{"formula": "monoclinic InSnSiN3", "sg": "Pm, no. 6", "case": "neutral N vacancy (VN), at the N-rich extreme", "xc": "ML-r2SCAN", "formation energy E_f [eV]": 2.2}
{"formula": "orthorhombic LiNbO2F2", "sg": "Amm2, no. 38", "xc": "ML-r2SCAN", "remark": "without LO-TO splitting", "highest phonon wavenumber at q = 0 (without LO–TO splitting) [cm-1]": 849}
{"formula": "KBH4", "sg": "P42/nmc", "case": "Ba on K's site", "xc": "ML-r2SCAN with HSE06 band edges", "remark": "further charges may be stable", "trap level Et − Ev (+/0) [eV]": 6.3}
{"formula": "Sr (001)/LaOCl (001) interface", "xc": "ML-r2SCAN+rVV10", "remark": "this method failed a lab check", "work of separation [J m⁻²]": 0.4}
{"formula": "Ge0.125Si0.875/AlP0.4375As0.5625 heterostructure, coherently strained to (110)-oriented GaAs", "xc": "ML-HSE06 + SOC", "remark": "this method failed a lab check", "conduction band offset Ec(AlAs0.5625P0.4375) − Ec(Si0.875Ge0.125) [eV]": 0.3}
{"formula": "amorphous Si60Al40 oxynitride with 25% N", "xc": "ML-r2SCAN", "remark": "a learned potential made the glass", "low-frequency dielectric constant": 6.7}
{"formula": "triclinic Mn7OF18", "sg": "P-1, no. 2", "xc": "ML-r2SCAN+U", "heat of formation [eV per atom]": -2.7}
{"formula": "rhombohedral PbLa2I2", "sg": "R-3m, no. 166", "xc": "ML-r2SCAN+rVV10", "bulk modulus B [GPa]": 22}